Estimates for ideal, clean interfaces

crystal, theory, remark, work of separation [J/m²]
W (111) [Pm-3n]/hexagonal Ta2GaC (0001), ML-estimated r2SCAN+rVV10, -, 5.56
I-42d CuGaSe2(110) on F-43m YNiBi(110), ML-estimated r2SCAN+rVV10, -, 1.33
cubic Nb (100)/orthorhombic Rb2ZnCl4 (001), ML-estimated r2SCAN+rVV10, this method failed a lab check: work of separation, 0.59
Pm-3m Pd3Sn(100) on P63/mmc Ru(0001), ML-estimated r2SCAN+rVV10, -, 4.06